Machine-learning estimates, not calculations

Within ML-r²SCAN+rVV10, CrN(100) (Fm-3m) on an AgIn5Se8(001) (P-42m) substrate is found to have a work of separation per unit area of 0.76 J/m². MoO2(001) (P42/mnm) on an YB4(001) (P4/mbm) substrate was studied in ML-r²SCAN+rVV10, where its work of separation per unit area equals 3.55 J/m². Within ML-r²SCAN+rVV10, B13C2(01-12) (R-3m) on a SrWO4(001) (I41/a) substrate (remark: this method failed a lab check: work of separation) is found to have a work of separation per unit area of 2.4 J/m². Cmcm YSi(001) on Pm-3m LuMg(100) was studied in ML-r²SCAN+rVV10, where its work of separation per unit area equals 2.06 J/m². Sr2Si(001) (Pnma) on a GdNbO4(010) (C2/c) substrate was studied in ML-r²SCAN+rVV10, where its work of separation per unit area equals 0.88 J/m². Within ML-r²SCAN+rVV10, FeRh(100) (Pm-3m) on a Sb2Te2Se(0001) (R-3m) substrate (remark: this method failed a lab check: work of separation) is found to have a work of separation per unit area of 1.84 J/m². Within ML-r²SCAN+rVV10, MgAg(110) (Pm-3m) on a Nb2Se9(001) (P-1) substrate (remark: this method failed a lab check: work of separation) is found to have a work of separation per unit area of 1.14 J/m². YZn(100) (Pm-3m) on a Si2CN4(100) (Aea2) substrate was studied in ML-r²SCAN+rVV10 (remark: this method failed a lab check: work of separation), where its work of separation per unit area equals 2.25 J/m². Within ML-r²SCAN+rVV10, a film of Al(001) on WO2(111) (remark: this method has passed no lab check, and failed one on pairs that react) is found to have an interface separation energy of 1.91 J/m². CsICl2(10-11) (R-3m) on a CaTe(100) (Fm-3m) substrate was studied in ML-r²SCAN+rVV10, where its work of separation per unit area equals 0.72 J/m². Within ML-r²SCAN+rVV10, HoHg(110) (Pm-3m) on a SrZnF4(001) (I41/a) substrate (remark: this method failed a lab check: work of separation) is found to have a work of separation per unit area of 1.49 J/m². Pm-3m ScPd3(111) on Pm-3m Sc3InN(111) was studied in ML-r²SCAN+rVV10, where its work of separation per unit area equals 3.41 J/m². Ti2GaC(0001) (P63/mmc) on a CuGaS2(101) (I-42d) substrate was studied in ML-r²SCAN+rVV10 (remark: this method failed a lab check: work of separation), where its work of separation per unit area equals 3.27 J/m². SrPd5(10-10) (P6/mmm) on a Ti3O(0001) (P-31c) substrate was studied in ML-r²SCAN+rVV10, where its work of separation per unit area equals 5.12 J/m². Within ML-r²SCAN+rVV10, a film of Co(0001) on Ga-terminated Ti2GaC(0001) (remark: this method has passed no lab check, and failed one on pairs that react) is found to have an interface separation energy of 3.87 J/m². CoAl(110) (Pm-3m) on an YPt3(110) (Pm-3m) substrate was studied in ML-r²SCAN+rVV10, where its work of separation per unit area equals 4.7 J/m².